Properties predicted by machine learning for possibly hypothetical materials (not calculations)

Within ML-r2SCAN, quasi-harmonic to first order, orthorhombic Zn$_{6}$AgNi$_{5}$ (space group Cmmm) is found to have a r2SCAN-calculated average linear thermal expansivity at T = 300 K of 14 10⁻⁶/K.
a-Si$_{0.65}$Al$_{0.27}$La$_{0.08}$O$_{x}$N$_{y}$ (N/(N+O) = 0.2) was studied in ML-r2SCAN with HSE06's shift (remark: a learned potential made the glass; this method failed a lab check), where its predicted Tauc gap equals 5.7 eV.
The (110) surface of Tm3Ru5 (space group Cmcm) was studied in ML-r2SCAN+rVV10, where its workfunction equals 3.6 eV.
Within ML-r²SCAN, trigonal Mn$_{4}$CoIr$_{3}$ (space group P-31m) is found to have a ΔH$_{f}$ of -0.3 eV/atom.
H-terminated diamond(001) covered by V$_{3}$Pd was studied in ML-r2SCAN with HSE06 band edges (remark: this method failed a lab check), where its φ$_{Bn}$ equals 4.6 eV.
tetragonal AgZr$_{2}$Sb$_{3}$ (space group P-4m2) was studied in ML-r²SCAN, where its electrical resistivity at 300 K equals 43 μΩ·cm.
The (001) surface of BaZn2Sn2 (space group P21/m) was studied in ML-r²SCAN, where its workfunction equals 3.6 eV.
Within ML-r2SCAN+rVV10, a neutral Te vacancy in ZnWTeO6 (space group P21212) (Te-rich) is found to have a ΔE$_{f}$ of 6.4 eV.